Approximate values: calculated results with some random noise added.

Modelling Pb_Si at the GaP/Si(001) heterointerface (impurity sheet density 1.69×10¹⁴ cm⁻²) with approximate DFT (r2SCAN), one finds that the segregation energy from bulk Si is -0.14 eV.
Property: segregation energy from bulk Ge; system: Se_Ge or Se_Si at the Si<sub>0.5</sub>Ge<sub>0.5</sub>/Ge(001) heterointerface (impurity sheet density 1.55×10¹⁴ cm⁻²) (remark: the alloy is an ordered stand-in); approximate hybrid DFT (HSE06) value: about -0.22 eV.
The table lists the approximate DFT (r2SCAN) segregation energy from bulk Si for Sb incorporated on Ge or Si sites at the boundary between the Ge layer and the underlying Si(110) (impurity sheet density 1.59×10¹⁴ cm⁻²) as about 0.04 eV.
When the Si<sub>0.5</sub>Ge<sub>0.5</sub>/Si(110) interface containing O interstitials (impurity sheet density 0.6×10¹⁴ cm⁻²) (remark: the alloy is an ordered stand-in) is treated with approximate DFT (r2SCAN), the impurity segregation energy (interface minus bulk Si<sub>0.5</sub>Ge<sub>0.5</sub>) is about 0.0 eV.
The approximate DFT (r2SCAN) functional places the segregation energy from bulk Si for the GaP/Si(001) interface containing Cu interstitials (impurity sheet density 1.69×10¹⁴ cm⁻²) at about 0.10 eV.
If you need the impurity segregation energy (interface minus bulk GaN) for Cl as an interstitial at the interface of AlN on GaN(0001) (2.85×10¹⁴ per cm²), approximate hybrid DFT (HSE06) gives -0.16 eV.
Within approximate DFT (r2SCAN), the segregation energy from bulk Si for the Si<sub>0.5</sub>Ge<sub>0.5</sub>/Si(110) interface containing Br interstitials (impurity sheet density 1.19×10¹⁴ cm⁻²) (remark: another sort of site lies lower; the alloy is an ordered stand-in) comes to -0.2 eV.
The segregation energy from bulk Ge that approximate hybrid DFT (HSE06) assigns to N_Ge or N_Si at the Si<sub>0.5</sub>Ge<sub>0.5</sub>/Ge(001) heterointerface (impurity sheet density 1.55×10¹⁴ cm⁻²) (remark: another sort of site lies lower; the alloy is an ordered stand-in) is -0.5 eV.
Based on approximate DFT (r2SCAN), the segregation energy from bulk Si for interstitial lithium at the interface of silicon grown on (001)-oriented Si<sub>0.75</sub>Ge<sub>0.25</sub> (impurity sheet density 0.83×10¹⁴ cm⁻²) (remark: the alloy is an ordered stand-in) is estimated at -0.08 eV.
Method: approximate hybrid DFT (HSE06); property: impurity segregation energy (interface minus bulk In<sub>0.5</sub>Ga<sub>0.5</sub>P); structure: H as an interstitial at the interface of In0.5Al0.5P on In0.5Ga0.5P(001) (1.55×10¹⁴ per cm²); value: about 0.06 eV.
